Estimates, from a fitted model

Each compound, then its ML-estimated atomic volume [Å³]
F4KLu | 15.4
H5C6NBr2SO2 | 13.3
Al2Cl3H11O13 | 10.3
Ni0.2Hg0.8 | 21
NaEr0.85Dy0.15O2 | 13.6
Ag4SI2O4 (Pna21) | 20
ClCuLi8OP4Se | 15.4
BrC4KN4 | 19.2